None of the values below was calculated or measured; each is a machine-learned estimate of what the named method would yield. Some random noise has been added.

Method: ML-predicted r2SCAN+rVV10; property: impurity-modified work of separation; structure: the Au(111)/BaO-ended cubic perovskite-type BaZrO3(001) interface with 0.38 ML of Al (remark: this method failed a lab check: a work of adhesion's change between two substrates); value: 1.9 J/m².
[ML-predicted HSE06] The binding energy for Cr at an interstitial site immediately neighbouring a single Be atom replacing Mo in bulk 2H-MoS2 (remark: all defects neutral) is about 4.3 eV.
Method: ML-predicted HSE06; property: defect binding energy (pair and separate parts all uncharged, positive means bound); structure: the nearest-neighbour configuration of B substituting for Te and the Pd_Te substitutional defect in monolayer MoTe2; value: about 1.0 eV.
This section concerns molybdenum disilicide-type WSi2(001) coated with CuZn(110), with O at a coverage of 2/3 ML at the boundary (remark: this method has passed no lab check, and failed one on pairs that react), whose relaxed separation work in ML-predicted r2SCAN+rVV10 is 1.35 J/m2.
For substitutional Fe on the Hf site with the Se-on-O substitution as its nearest neighbour in polar orthorhombic HfO2, ML-predicted HSE06 gives the binding energy (drop in energy from two distant neutral defects to one neutral pair) as 1.5 eV.
